{"formula": "amorphous Ta49Bi42Ti9 oxide", "xc": "ML-r2SCAN+rVV10", "remark": "a learned potential made the glass", "ΔEf [eV atom⁻¹]": -2.49}
{"formula": "tantalum silicon titanium oxide glass (Si/(Ta+Si+Ti) = 0.31, Ti/(Ta+Si+Ti) = 0.2)", "xc": "ML-r2SCAN+rVV10", "remark": "a learned potential made the glass", "ΔEf [eV atom⁻¹]": -3.05}
{"formula": "Ge–Te–S glass (16 at.% Ge, 18 at.% Te and 66 at.% S)", "xc": "ML-r2SCAN+rVV10", "remark": "a learned potential made the glass", "ΔEf [eV atom⁻¹]": -0.07}
{"formula": "hafnium titanium silicon tantalum oxide glass (Ti/(Hf+Ti+Si+Ta) = 0.14, Si/(Hf+Ti+Si+Ta) = 0.12, Ta/(Hf+Ti+Si+Ta) = 0.08)", "xc": "ML-r2SCAN+rVV10", "remark": "a learned potential made the glass", "ΔEf [eV atom⁻¹]": -3.52}
{"formula": "aluminum barium boron oxide glass (Ba/(Al+Ba+B) = 0.3, B/(Al+Ba+B) = 0.09)", "xc": "ML-r2SCAN+rVV10", "remark": "a learned potential made the glass", "ΔEf [eV atom⁻¹]": -3.19}
{"formula": "amorphous Hf58La33Pb9 oxide", "xc": "ML-r2SCAN+rVV10", "remark": "a learned potential made the glass", "ΔEf [eV atom⁻¹]": -3.59}
{"formula": "yttrium zirconium oxide glass (Zr/(Y+Zr) = 0.34)", "xc": "ML-r2SCAN+rVV10", "remark": "a learned potential made the glass", "ΔEf [eV atom⁻¹]": -3.77}
{"formula": "MgBON glass (54.6 at.% Mg, 2.9 at.% B, 9.8 at.% O and 32.7 at.% N)", "xc": "ML-r2SCAN+rVV10", "remark": "a learned potential made the glass", "ΔEf [eV atom⁻¹]": -1.20}
{"formula": "tin aluminum indium oxide glass (Al/(Sn+Al+In) = 0.28, In/(Sn+Al+In) = 0.19)", "xc": "ML-r2SCAN+rVV10", "remark": "a learned potential made the glass", "ΔEf [eV atom⁻¹]": -2.12}
{"formula": "amorphous W66Pd26Ir8", "xc": "ML-DFT-r2SCAN", "remark": "a learned potential made the glass", "ΔEf [eV atom⁻¹]": 0.29}
{"formula": "amorphous Co57Si27Zr16 oxide", "xc": "ML-r2SCAN+rVV10", "remark": "a learned potential made the glass", "ΔEf [eV atom⁻¹]": -2.50}
{"formula": "tin gallium germanium oxide glass (Ga/(Sn+Ga+Ge) = 0.14, Ge/(Sn+Ga+Ge) = 0.14)", "xc": "ML-r2SCAN+rVV10", "remark": "a learned potential made the glass", "ΔEf [eV atom⁻¹]": -1.75}
{"formula": "amorphous In56Ti24Ge20 oxide", "xc": "ML-r2SCAN+rVV10", "remark": "a learned potential made the glass", "ΔEf [eV atom⁻¹]": -2.17}
{"formula": "zinc silicon tungsten oxide glass (Si/(Zn+Si+W) = 0.26, W/(Zn+Si+W) = 0.15)", "xc": "ML-r2SCAN+rVV10", "remark": "a learned potential made the glass", "ΔEf [eV atom⁻¹]": -2.16}
{"formula": "amorphous Ge18As24Se58", "xc": "ML-r2SCAN+rVV10", "remark": "a learned potential made the glass", "ΔEf [eV atom⁻¹]": -0.11}
{"formula": "silicon titanium germanium oxide glass (Si0.73Ti0.17Ge0.1O2)", "xc": "ML-r2SCAN+rVV10", "remark": "a learned potential made the glass", "ΔEf [eV atom⁻¹]": -2.89}
{"formula": "zirconium yttrium hafnium oxide glass (Y/(Zr+Y+Hf) = 0.28, Hf/(Zr+Y+Hf) = 0.23)", "xc": "ML-r2SCAN+rVV10", "remark": "a learned potential made the glass", "ΔEf [eV atom⁻¹]": -3.75}
{"formula": "SiAlON glass (26.9 at.% Si, 13.9 at.% Al, 28.4 at.% O and 30.8 at.% N)", "xc": "ML-r2SCAN+rVV10", "remark": "a learned potential made the glass", "ΔEf [eV atom⁻¹]": -1.98}
{"formula": "As–Te–Se glass (27 at.% As, 53 at.% Te and 20 at.% Se)", "xc": "ML-r2SCAN+rVV10", "remark": "a learned potential made the glass", "ΔEf [eV atom⁻¹]": 0.08}
{"formula": "amorphous Te70Mg20Sn10 oxide", "xc": "ML-r2SCAN+rVV10", "remark": "a learned potential made the glass", "ΔEf [eV atom⁻¹]": -1.44}
{"formula": "amorphous Zr48Hf37Ba15 oxynitride with 50% N", "xc": "ML-r2SCAN+rVV10", "remark": "a learned potential made the glass", "ΔEf [eV atom⁻¹]": -2.60}
{"formula": "Sn–Ag–Te–Se glass (32 at.% Sn, 15 at.% Ag, 18 at.% Te and 35 at.% Se)", "xc": "ML-r2SCAN+rVV10", "remark": "a learned potential made the glass", "ΔEf [eV atom⁻¹]": -0.16}
{"formula": "gallium silicon tungsten lead oxide glass (Si/(Ga+Si+W+Pb) = 0.33, W/(Ga+Si+W+Pb) = 0.18, Pb/(Ga+Si+W+Pb) = 0.14)", "xc": "ML-r2SCAN+rVV10", "remark": "a learned potential made the glass", "ΔEf [eV atom⁻¹]": -2.33}
{"formula": "indium gallium germanium oxide glass (Ga/(In+Ga+Ge) = 0.31, Ge/(In+Ga+Ge) = 0.15)", "xc": "ML-r2SCAN+rVV10", "remark": "a learned potential made the glass", "ΔEf [eV atom⁻¹]": -1.84}